| compound | method | remark | formation energy per atom (E_form) [eV per atom] |
|---|---|---|---|
| Ti–Ni–Cu metallic glass (49 at.% Ti, 37 at.% Ni and 14 at.% Cu) | ML-DFT-r2SCAN | a learned potential made the glass | -0.19 |
| Ti–B metallic glass (79 at.% Ti and 21 at.% B) | ML-DFT-r2SCAN | a learned potential made the glass | -0.15 |
| amorphous Sb30Ga17Se53 | ML-r2SCAN+rVV10 | a learned potential made the glass | -0.33 |
| amorphous Ge36Sn12S29Te23 | ML-r2SCAN+rVV10 | a learned potential made the glass | -0.13 |
| amorphous Ga57B32Al11 oxynitride with 64% N | ML-r2SCAN+rVV10 | a learned potential made the glass | -1.27 |
| amorphous Si11Te62S27 | ML-r2SCAN+rVV10 | a learned potential made the glass | -0.09 |
| amorphous N22B41Si37 at 2.473 g/cm³ | ML-r2SCAN+rVV10 | a learned potential made the glass | -0.17 |
| amorphous Te77Nb17Ni6 oxide | ML-r2SCAN+rVV10 | a learned potential made the glass | -1.46 |
| a-Ge–As–Sb–Te (33 at.% Ge, 13 at.% As, 19 at.% Sb and 35 at.% Te) | ML-r2SCAN+rVV10 | a learned potential made the glass | 0.08 |
| amorphous zirconium scandium oxide (Sc/(Zr+Sc) = 0.32) | ML-r2SCAN+rVV10 | a learned potential made the glass | -3.71 |
| amorphous niobium tungsten lutetium oxide (W/(Nb+W+Lu) = 0.34, Lu/(Nb+W+Lu) = 0.12) | ML-r2SCAN+rVV10 | a learned potential made the glass | -2.67 |
| amorphous Fe29Si60Ni11 | ML-DFT-r2SCAN | a learned potential made the glass | -0.05 |
| amorphous silicon phosphorus boron aluminum oxide (P/(Si+P+B+Al) = 0.18, B/(Si+P+B+Al) = 0.05, Al/(Si+P+B+Al) = 0.03) | ML-r2SCAN+rVV10 | a learned potential made the glass | -2.81 |
| Cu–Y metallic glass (55 at.% Cu and 45 at.% Y) | ML-DFT-r2SCAN | a learned potential made the glass | -0.14 |
| amorphous zinc gallium silicon tin oxide (Ga/(Zn+Ga+Si+Sn) = 0.25, Si/(Zn+Ga+Si+Sn) = 0.16, Sn/(Zn+Ga+Si+Sn) = 0.14) | ML-r2SCAN+rVV10 | a learned potential made the glass | -1.98 |
| amorphous Al68Ta19B13 oxide | ML-r2SCAN+rVV10 | a learned potential made the glass | -3.08 |
| amorphous silicon titanium zirconium oxide (Si0.4Ti0.32Zr0.28O2) | ML-r2SCAN+rVV10 | a learned potential made the glass | -3.24 |
| a-Ag–Se–S (19 at.% Ag, 75 at.% Se and 6 at.% S) | ML-r2SCAN+rVV10 | a learned potential made the glass | 0.07 |
| amorphous Zn41S40Si19 oxide | ML-r2SCAN+rVV10 | a learned potential made the glass | -2.07 |
| a-Ti–Se–S (21 at.% Ti, 61 at.% Se and 18 at.% S) | ML-r2SCAN+rVV10 | a learned potential made the glass | -0.65 |
| a-Fe–Si–B–O (17 at.% Fe, 16 at.% Si, 62 at.% B and 5 at.% O, density 2.336 g/cm³) | ML-r2SCAN+rVV10 | a learned potential made the glass | 0.05 |
| amorphous Si75Ta14Y11 oxide | ML-r2SCAN+rVV10 | a learned potential made the glass | -3.06 |
| amorphous Sb27S44Te29 | ML-r2SCAN+rVV10 | a learned potential made the glass | -0.07 |
| a-Ta–N–H (52 at.% Ta, 6 at.% N and 42 at.% H, density 1.725 g/cm³) | ML-r2SCAN+rVV10 | a learned potential made the glass | -0.16 |
| amorphous Ba47Zn29Si24 oxide | ML-r2SCAN+rVV10 | a learned potential made the glass | -2.76 |
| Ni–Al metallic glass (79 at.% Ni and 21 at.% Al) | ML-DFT-r2SCAN | a learned potential made the glass | -0.19 |
| a-Ga-Al-O (cation ratio Ga:Al = 95:5) | ML-r2SCAN+rVV10 | a learned potential made the glass | -2.06 |
| amorphous Ge14Si11Se66Nb9 | ML-r2SCAN+rVV10 | a learned potential made the glass | -0.36 |
| amorphous Co87Nb13 oxide | ML-r2SCAN+rVV10 | a learned potential made the glass | -1.85 |
| amorphous Ti46La32Ta18Nb4 oxide | ML-r2SCAN+rVV10 | a learned potential made the glass | -3.44 |
| a-SiZrON (31.5 at.% Si, 3.5 at.% Zr, 55.3 at.% O and 9.8 at.% N) | ML-r2SCAN+rVV10 | a learned potential made the glass | -2.68 |
| a-Si0.167C0.833:H (28 at.% H, density 2.072 g/cm³) | ML-r2SCAN+rVV10 | a learned potential made the glass | 0.28 |